{"compound": "Mo2O9Sr3", "space_group": "R-3c, rhombohedral", "system": "temp. 300 K", "method": "ML-r²SCAN", "median mean free path of heat-carrying phonons [nm]": 2.21}
{"compound": "Ba3Ca5Te8", "space_group": "R-3m, rhombohedral", "system": "temp. 300 K", "method": "ML-r²SCAN+rVV10", "median mean free path of heat-carrying phonons [nm]": 33.0}
{"compound": "LaAlSe3", "space_group": "Pnma", "system": "at 300 K", "method": "ML-r²SCAN+rVV10", "median mean free path of heat-carrying phonons [nm]": 13.3}
{"compound": "Hg6Ti2O7", "space_group": "C2/m", "system": "at 300 K", "method": "ML-r²SCAN", "median mean free path of heat-carrying phonons [nm]": 12.8}
{"compound": "LuY(BO3)2", "space_group": "Cmce", "system": "at 300 K", "method": "ML-r²SCAN", "median mean free path of heat-carrying phonons [nm]": 44}
{"compound": "AlCd2S4Tl", "space_group": "I-42m, tetragonal", "system": "temp. 300 K", "method": "ML-r²SCAN", "median mean free path of heat-carrying phonons [nm]": 3.7}
{"compound": "C9H15N9OZn", "space_group": "Imm2, orthorhombic", "system": "temp. 300 K", "method": "ML-r²SCAN", "median mean free path of heat-carrying phonons [nm]": 11.4}
{"compound": "Bi2ILaO4", "space_group": "P4/mmm, tetragonal", "system": "temp. 300 K", "method": "ML-r²SCAN", "median mean free path of heat-carrying phonons [nm]": 15.6}
{"compound": "Al2S2Se2Sr", "space_group": "C2/c, monoclinic", "system": "temp. 300 K", "method": "ML-r²SCAN+rVV10", "median mean free path of heat-carrying phonons [nm]": 19.3}
{"compound": "Ba2Ge4NiO12Zn", "space_group": "C2/c, monoclinic", "system": "temp. 300 K", "method": "ML-r²SCAN+U", "median mean free path of heat-carrying phonons [nm]": 24.2}
{"compound": "F6Pb2Zn", "space_group": "P42/ncm, tetragonal", "system": "temp. 300 K", "method": "ML-r²SCAN", "median mean free path of heat-carrying phonons [nm]": 6.5}
{"compound": "AlB2O6Sb", "space_group": "C2, monoclinic", "system": "temp. 300 K", "method": "ML-r²SCAN", "median mean free path of heat-carrying phonons [nm]": 17.6}
{"compound": "Rb3SbS3", "space_group": "P213", "system": "at 300 K", "method": "ML-r²SCAN+rVV10", "median mean free path of heat-carrying phonons [nm]": 11.6}
{"compound": "O13Sb6", "space_group": "Cm, monoclinic", "system": "temp. 300 K", "method": "ML-r²SCAN+rVV10", "median mean free path of heat-carrying phonons [nm]": 42}
{"compound": "O8Te2TlTm", "space_group": "I-4, tetragonal", "system": "temp. 300 K", "method": "ML-r²SCAN", "median mean free path of heat-carrying phonons [nm]": 6.7}
{"compound": "AsBa3N", "space_group": "P63/mmc, hexagonal", "system": "temp. 300 K", "method": "ML-r²SCAN+rVV10", "median mean free path of heat-carrying phonons [nm]": 3.9}
{"compound": "Zn3Fe2In4Te12", "space_group": "I-42m", "system": "at 300 K", "method": "ML-r²SCAN+rVV10", "median mean free path of heat-carrying phonons [nm]": 71}
{"compound": "CaMgS2", "space_group": "P3m1, trigonal", "system": "temp. 300 K", "method": "ML-r²SCAN", "median mean free path of heat-carrying phonons [nm]": 24.1}
{"compound": "In5Sb3S3", "space_group": "Pmm2", "system": "at 300 K", "method": "ML-r²SCAN", "median mean free path of heat-carrying phonons [nm]": 38}
{"compound": "MgBe25Te26", "space_group": "R-3m", "system": "at 300 K", "method": "ML-r²SCAN", "median mean free path of heat-carrying phonons [nm]": 94}
{"compound": "C16H16N2O4", "space_group": "P-1, triclinic", "system": "temp. 300 K", "method": "ML-r²SCAN", "median mean free path of heat-carrying phonons [nm]": 11.3}
{"compound": "As2La2MgMnO2", "space_group": "P-4m2, tetragonal", "system": "temp. 300 K", "method": "ML-r²SCAN", "median mean free path of heat-carrying phonons [nm]": 34.9}
{"compound": "Ag3Li4P3Rb2", "space_group": "Cmcm, orthorhombic", "system": "temp. 300 K", "method": "ML-r²SCAN+rVV10", "median mean free path of heat-carrying phonons [nm]": 15.7}
{"compound": "B2O7PbSr2", "space_group": "P-421m, tetragonal", "system": "temp. 300 K", "method": "ML-r²SCAN", "median mean free path of heat-carrying phonons [nm]": 29.4}
{"compound": "Ca3AlRhO6", "space_group": "R-3c", "system": "at 300 K", "method": "ML-r²SCAN", "median mean free path of heat-carrying phonons [nm]": 13.4}
{"compound": "Al5As3Te3", "space_group": "Pmm2, orthorhombic", "system": "temp. 300 K", "method": "ML-r²SCAN", "median mean free path of heat-carrying phonons [nm]": 60}
{"compound": "double perovskite La2NaO6Os", "system": "temp. 300 K", "method": "ML-r²SCAN", "median mean free path of heat-carrying phonons [nm]": 39}
{"compound": "lanthanum scandate (LaScO3)", "space_group": "Pnma, orthorhombic", "system": "temp. 300 K", "method": "ML-r²SCAN", "median mean free path of heat-carrying phonons [nm]": 68}
{"compound": "AuNpRbSc6Se15Sn3", "space_group": "P1, triclinic", "system": "temp. 300 K", "method": "ML-r²SCAN+rVV10", "median mean free path of heat-carrying phonons [nm]": 10.3}
{"compound": "As3In6NaP8", "space_group": "R3m, rhombohedral", "system": "temp. 300 K", "method": "ML-r²SCAN+rVV10", "median mean free path of heat-carrying phonons [nm]": 41}
{"compound": "Be3Mo2O9", "space_group": "R-3c, rhombohedral", "system": "temp. 300 K", "method": "ML-r²SCAN", "median mean free path of heat-carrying phonons [nm]": 26.3}
{"compound": "MgO4Sc2", "space_group": "Imma, orthorhombic", "system": "temp. 300 K", "method": "ML-r²SCAN", "median mean free path of heat-carrying phonons [nm]": 104}